These calculated values have been blurred a little, so none is exact.

For the N_O–Ga_Ge pair in argutite (GeO2), we find the approximate HSE06 hybrid DFT binding energy E_b for (Ga_Ge-N_O)^{-1} formed from Ga_Ge^{-1} + N_O^{0} (isolated defects minus complex) to be -0.08 eV.
Our approximate PBE0 estimate of the binding energy E_b for (Ge_Si-H_i)^{-1} formed from Ge_Si^{0} + H_i^{-1} (isolated defects minus complex) for the H_i–Ge_Si pair in α-quartz SiO2 is 0.83 eV.
The approximate HSE06 hybrid DFT data give the binding energy E_b for E_F = E_v + E_g/2 (isolated defects minus complex) for the Y_Ge–N_O pair in quartz-type GeO2 (remark: N_O–Y_Ge can rearrange into a lower defect; the host may rearrange around N_O–Y_Ge(+1); Y_Ge can rearrange into a lower defect) as 0.74 eV.
Approximate HSE06 hybrid DFT | the V_Te–Ga_Cd pair in zincblende CdTe | binding energy E_b for n-type limit, E_F = E_c (isolated defects minus complex) | 0.8 eV
In the case of the Nb_Zr–Ga_Zr pair in baddeleyite (ZrO2), the binding energy E_b for (Ga_Zr-Nb_Zr)^{-1} formed from Ga_Zr^{-1} + Nb_Zr^{0} (isolated defects minus complex) from approximate PBE0 is 0.13 eV.
The entry for the Ga_Zr–Ca_Zr pair in monoclinic ZrO2 (P21/c) (remark: the host may rearrange around Ca_Zr–Ga_Zr(-1); the host may rearrange around Ca_Zr(0)) records the approximate r2SCAN meta-GGA binding energy E_b for (Ca_Zr-Ga_Zr)^{-1} formed from Ca_Zr^{0} + Ga_Zr^{-1} (isolated defects minus complex) as about 1.05 eV.
Using approximate HSE06 hybrid DFT, we find that the binding energy E_b for (Ta_W-V_Se)^{-1} formed from Ta_W^{-1} + V_Se^{0} (isolated defects minus complex) for Ta on W's site next to a vacancy of Se in 2H-WSe2 (P63/mmc) is about 0.17 eV.
The approximate HSE06 hybrid DFT result for the binding energy E_b for n-type limit, E_F = E_c (isolated defects minus complex) of the V_O–Cu_Zn pair in B4 ZnO is about 0.56 eV.
For a system consisting of the Mn_i–B_Si pair in diamond cubic Si (Fd-3m), the approximate HSE06 hybrid DFT binding energy E_b for p-type limit, E_F = E_v (isolated defects minus complex) is 1.34 eV.
With the approximate PBE0 functional, the binding energy E_b for (C_O-Y_Hf)^{+1} formed from C_O^{+2} + Y_Hf^{-1} (isolated defects minus complex) for the Y_Hf–C_O pair in HfZrO4 (Pc, an ordered alloy) works out to 0.5 eV.
Within the approximate r2SCAN meta-GGA approximation, the binding energy E_b for (La_Hf-Ti_Hf)^{0} formed from La_Hf^{0} + Ti_Hf^{0} (isolated defects minus complex) for the Ti_Hf–La_Hf pair in zircon-type HfSiO4 takes the value about 0.07 eV.
Question: For F on O's site next to a vacancy of Hf in HfO2 (Pca21) (remark: F_O–v_Hf(+1) can rearrange into a lower defect; the host may rearrange around F_O–v_Hf(+1); F_O–v_Hf can rearrange into a lower defect; v_Hf(0) can rearrange into a lower defect; the host may rearrange around v_Hf(0); v_Hf can rearrange into a lower defect), what is the binding energy E_b for (F_O-V_Hf)^{+1} formed from F_O^{+1} + V_Hf^{0} (isolated defects minus complex) in approximate HSE06 hybrid DFT? Answer: 0.62 eV.
